Estimates, from a fitted model

For each compound: ML-estimated band gap [electronvolts]; ML-estimated atomic volume [Å³ per atom]; ML-estimated coefficient of thermal conductivity [W/(m K)]; ML-estimated Debye temperature [K]; ML-estimated ε_0
NbCuBr0.16N1.84 is 1.47, 12.9, 4.97, 410, 24
NaMgVO4 (sodium magnesium vanadium oxide) is 3.49, 12.0, 3.53, 550, 8
Sr4Bi6S1.3Se11.7 is 0.56, 29, 0.74, 190, 90
RbInP2S6 is 2.86, 25, 1.02, 190, 10
Al0.29Ga0.71N (aluminum gallium nitride) is 4.01, 11.2, 33.7, 690, 10
Ba0.7Sr0.3GaSiH is 0.70, 20, 3.53, 350, 20
K2SrGe3Se8 is 2.25, 29, 0.70, 170, 10
Al0.18In0.82P (aluminum indium phosphide) is 1.84, 24, 11.5, 320, 12
LaP0.96Sb0.04 (No. 225) is 0.44, 28, 2.90, 300, 36
NaSmS6Ag2 is 1.74, 22, 0.75, 230, 14
Tb4Ti0.96Zr0.04Se4O4 is 0.24, 19.1, 1.60, 280, 27
Hf2N2O0.2Se0.8 (No. 1) is 2.69, 14.4, 6.2, 370, 21
Cs2LiGdCl6 is 6.20, 29, 0.80, 190, 7.8
K2HfCl4I2 is 3.31, 33, 0.73, 150, 8
Tm(AgTe)3 is 0.56, 27, 0.419, 160, 17
K2Sn0.5Si0.5As2S6 is 2.06, 26, 0.82, 210, 13
Cu2BiP2S7 is 1.62, 21, 0.87, 230, 13
BaAs2WO7 is 3.27, 15.1, 1.65, 280, 17
ScNiRh3O7 (scandium nickel rhodium oxide) is 1.83, 10.5, 5.7, 440, 13
Rb2SnI3Cl3 is 1.91, 36, 0.51, 120, 8.0
Cs2AgBi0.6Sb0.4Cl6 is 2.68, 31, 0.378, 160, 12
ICuO3 is 2.35, 14.5, 1.86, 250, 9
Cs0.97Rb0.03SbS6 is 2.28, 28, 0.80, 170, 10
CsNa8La21O36 (cesium sodium lanthanum oxide) is 4.92, 16.2, 1.65, 350, 25
Be2Ca0.8Eu0.2Bi2 is 0.16, 23, 3.35, 210, 20
SiCdS3 is 3.25, 22, 1.46, 260, 11
Ag2GeSe0.24S2.76 is 1.89, 22, 0.208, 200, 10
RbCuZrSe0.12Te2.88 (No. 62) is 0.37, 30, 0.69, 160, 35
PbS0.02Se0.98 is 0.23, 29, 1.63, 160, 250
AsF3 (arsenic trifluoride) is 6.23, 16.5, 1.29, 190, 8
In0.56Al1.44HgS4 (indium aluminum mercury sulfide) is 2.78, 23, 0.95, 240, 12
PdCl4 (palladium tetrachloride) is 1.42, 24, 3.26, 170, 5.0